Estimates from a network trained on simulations for materials that may not exist:

Compound	Symmetry	Method	650 nm reflectance [%]
W3NiPd	P21/m, No. 11	ML-r2SCAN	59.1
Ni5AgF2	Cmmm, No. 65	ML-r2SCAN	55.3
MgScMnCr2Se9	Pm, No. 6	ML-r²SCAN+rVV10	31.3
BaSr2Sc18Ge9	Pmmm, No. 47	ML-r2SCAN	46.2
AcMg6Au4	P-6m2, No. 187	ML-r2SCAN	71.3
Ca4GaRu	P4/mmm, No. 123	ML-r2SCAN	61.1
Sr2Y3	Fdd2, No. 43	ML-r2SCAN	58.6
P3CuN	Cmcm, No. 63	ML-r2SCAN	34.8
TiMn4Ga	F-43m, No. 216	ML-r2SCAN	63.4
La6Sc2SbTe3	C2/m, No. 12	ML-r²SCAN+rVV10	41.7
Y2Rh4ZnB3	P63/m, No. 176	ML-r2SCAN	53.7
Ca2Ir2Ru3	C2/m, No. 12	ML-r2SCAN	61.2
Ti4CuNi4Rh5	Fmm2, No. 42	ML-r2SCAN	59.9
P4SrC2N	P-6m2, No. 187	ML-r2SCAN	26.1
TiFeCo2Pt2Al2	P-4m2, No. 115	ML-r2SCAN	52.5
Lu4CoB13	P4/mnc	ML-r2SCAN	45.6
Ta2Pt9Ni	P4/mmm	ML-r2SCAN	59.8
Pd9In2Bi	P4/mmm, No. 123	ML-r2SCAN	66.8
MgHf4Al3	R-3m, No. 166	ML-r2SCAN	55.8
Li2HfMgB2Pt2	Amm2, No. 38	ML-r2SCAN	51.8
SrY2B2Sb2As	Amm2, No. 38	ML-r²SCAN+rVV10	40.6
Nd2Si2Mo9C3	Cm, No. 8	ML-r²SCAN+rVV10	56.0
ordered CaGa3.5Al0.5	Pbca, No. 61	ML-r2SCAN	60.1
Sc6AuGa3	P21/m, No. 11	ML-r2SCAN	53.4
Mg2Ta2GaNi2Ir	F-43m, No. 216	ML-r2SCAN	49.2
ZrOsB	Pmma, No. 51	ML-r2SCAN	50.1
KAm2Br6	P-31m	ML-r2SCAN	9.8
BaRh3Zn2	P6/mmm	ML-r2SCAN	65.2
La8NiZn2	C2/m, No. 12	ML-r2SCAN	66.6
Nb5Ir4Zn	P4/mmm, No. 123	ML-r2SCAN	51.8
PdAu8In2	Immm, No. 71	ML-r2SCAN	72.7
SrPd2SiGe	P4mm, No. 99	ML-r2SCAN	64.2